Estimates, from a fitted model

Columns: ML-estimated C44 [GPa]; ML-estimated Debye characteristic temperature [K]; ML-estimated average volume per atom [Å³]; ML-estimated Young's modulus [GPa]; ML-estimated shear modulus [GPa]
SrSn3 is 22.7 200 28.2 53 19.5
Ga0.89Mn0.11 is 39.3 290 17.44 100 39.0
Cs2SiCl6 is 6.1 140 30.2 13 5.1
Na2PtBr6 (sodium hexabromoplatinate(IV)) is 7.0 130 28.7 17 6.4
SrCu3SiF12 is 24.3 350 12.54 66 25.0
Dy2Zr2O7 is 92 520 13.15 230 92
Bi1.92Ru1.92C0.08O6.88 is 73 370 12.27 180 67
TiSn is 55 320 20.3 140 52
Co3Sb2Pd13 is 63 270 14.93 150 51
Mg0.99Mn0.01H2O2 is 21.8 580 8.19 90 36.9
BH2 (boron dihydride) is 2.99 310 9.76 12 4.90
Ba3CoH2S5 is 21.4 240 22.5 53 20.6
Dy2Ti2O6.93Cl0.07 is 96 520 11.84 260 99
HoCo2N2C is 86 440 10.79 250 99
TiN0.097C0.873 is 188 920 10.51 470 197
DyNiSb2As2 is 34.2 270 21.3 110 42.9